Er2OS2 (P21/c)
functional: ML-hybrid DFT (HSE06)
clamped-ion dielectric permittivity ε(∞): 5.48

Ba₂ScAsO₆ (#225)
functional: ML-DFT (r2SCAN)
clamped-ion dielectric permittivity ε(∞): 4.40

MnSb₂S₄ (#12)
functional: ML-r²SCAN+rVV10 and PBEsol+U
clamped-ion dielectric permittivity ε(∞): 10.2

Ba₄GeTi₂O₁₀ (#8)
functional: ML-DFT (r2SCAN)
clamped-ion dielectric permittivity ε(∞): 4.30

Mg₂RuO₄ (#61)
functional: ML-hybrid DFT (HSE06)
clamped-ion dielectric permittivity ε(∞): 4.73

GaGeNbO₆ (#102)
functional: ML-DFT (r2SCAN)
r2SCAN high-frequency relative permittivity: 4.91

InSnTe3 (P-31m)
functional: ML-DFT (r2SCAN)
r2SCAN high-frequency relative permittivity: 11.8

Cs₄TeO₅ (#2)
functional: ML-hybrid DFT (HSE06)
clamped-ion dielectric permittivity ε(∞): 3.00

RbH₂PO₄ (#63)
functional: ML-HSE06, on the structure from r²SCAN
ion-clamped dielectric constant from the HSE06 hybrid functional: 2.22

TmAgO₂ (#113)
functional: ML-hybrid DFT (HSE06)
clamped-ion dielectric permittivity ε(∞): 4.48

Pb3Y4F18 (P-421c)
functional: ML-hybrid DFT (HSE06)
clamped-ion dielectric permittivity ε(∞): 2.71

Ba₉Ag₂Zn₄O₁₄ (#12)
functional: ML-DFT (r2SCAN)
r2SCAN high-frequency relative permittivity: 4.22